crystal & functional & remark & result \\
\hline
Ca₂SiO₄ (110) on top of trigonal SiO₂ (01-11), fit 4 & ML-r²SCAN+rVV10 with HSE06 band edges & - & valence band offset of Ca₂SiO₄ with respect to SiO₂ 1.8 eV \\
F-43m InP(110) on F-43m InP(100) & ML-r²SCAN+rVV10 with HSE06 band edges & - & valence band offset of the film with respect to the substrate 0.0 eV \\
Fm-3m BaF2(111) on I-42d AgGaTe2(110) & ML-r²SCAN+rVV10 with HSE06 band edges & - & valence band offset of BaF₂ with respect to AgGaTe₂ -4.8 eV \\
GaS (0001) on top of Ge (100) & ML-r²SCAN+rVV10 with HSE06 band edges & - & valence band offset of GaS with respect to Ge -1.7 eV \\
F-43m InSb(111)A on P21/c SrBiO3(10-1) & ML-r²SCAN+rVV10 with HSE06 band edges & - & valence band offset of InSb with respect to SrBiO₃ 0.7 eV \\
AlInAs₂ (112) [zincblende (110)] on top of Cu₂O (110) & ML-r²SCAN+rVV10 with HSE06 band edges & - & valence band offset of AlInAs₂ with respect to Cu₂O 0.4 eV \\
PrOCl (001) on top of InS (010) & ML-r²SCAN+rVV10 with HSE06 band edges & 4f levels left out & valence band offset of PrOCl with respect to InS -1.4 eV \\
P-3m1 BaMg2Sb2(0001) on I4/mcm TlInTe2(110) & ML-r²SCAN+rVV10 with HSE06 band edges & - & valence band offset of BaMg₂Sb₂ with respect to TlInTe₂ 0.4 eV \\
Ag₂ZnSiO₄ (010) on top of InAs (110) & ML-r²SCAN+rVV10 with HSE06 band edges & - & valence band offset of Ag₂ZnSiO₄ with respect to InAs -1.5 eV \\
Fm-3m NaBr(100) on Pnma SnSe(100) & ML-r²SCAN+rVV10 with HSE06 band edges & - & valence band offset of NaBr with respect to SnSe -2.3 eV \\
Sr₂In₂O₅ (100) on top of PbSe (100) & ML-r²SCAN+rVV10 with HSE06 band edges & - & valence band offset of Sr₂In₂O₅ with respect to PbSe -0.9 eV \\
Cu₂ZnGeSe₄ (101) on top of BeO (10-10) & ML-r²SCAN+rVV10 with HSE06 band edges & - & valence band offset of Cu₂ZnGeSe₄ with respect to BeO 3.6 eV \\
Fm-3m PbTe(100) on Fdd2 Au2O3(010) & ML-r²SCAN+rVV10 with HSE06 band edges & - & valence band offset of PbTe with respect to Au₂O₃ 1.1 eV \\
GeAsSe (001) on top of 4H SiC (10-10) & ML-r²SCAN+rVV10 with HSE06 band edges & - & valence band offset of GeAsSe with respect to SiC 0.3 eV \\
Fm-3m SrS(100) on P-4m2 HgCdTe2(001) [zincblende (100)] & ML-r²SCAN+rVV10 with HSE06 band edges & - & valence band offset of SrS with respect to HgCdTe₂ -1.1 eV \\
ThS₂ (011) on top of NaI (110) & ML-r²SCAN+rVV10 with HSE06 band edges & - & valence band offset of ThS₂ with respect to NaI 0.6 eV \\